{"formula": "CoMgSr₃O₆", "sg": "#15", "xc": "ML-r2SCAN+U", "hole mass [m₀]": 3.7}
{"formula": "GdAgCs₂Cl₆", "sg": "#127", "xc": "ML-r2SCAN+rVV10", "E_f [eV per atom]": -2.21}
{"formula": "P₁₀H₁₇", "sg": "#148", "case": "(101̄7) surface plane", "xc": "ML-r2SCAN+rVV10", "ionization potential [eV]": 5.48}
{"formula": "Zr5Ge3", "sg": "P63/mcm", "xc": "ML-r²SCAN", "αV/3 at 300 K [ppm/K]": 7.8}
{"formula": "Au₂SrF₁₂", "sg": "#2", "xc": "ML-r2SCAN+rVV10", "E_f [eV per atom]": -1.81}
{"formula": "TiAl(101)–Bi₂O₃(1̄01) (bismite structure) interface", "xc": "ML-r2SCAN+rVV10", "remark": "this method failed a lab check", "ideal work of separation (W_sep) [J/m2]": 2.63}
{"formula": "TiS₂", "sg": "#164", "case": "(0001) surface plane", "xc": "ML-r2SCAN+rVV10", "ionization potential [eV]": 6.08}
{"formula": "Al₂MgS₄", "sg": "#227", "xc": "ML-HSE", "electronic dielectric constant": 5.05}